hexagonal Cs₃K₉Zn₂O₈ (P6₃mc, No. 186), at T = 300 K
functional: ML-DFT (r2SCAN)
lattice contribution to the thermal conductivity: 0.95 W/mK

Sr2(GeN2)F2 (P-3m1), at 300 K
functional: ML-DFT (r2SCAN)
lattice contribution to the thermal conductivity: 5.1 W/mK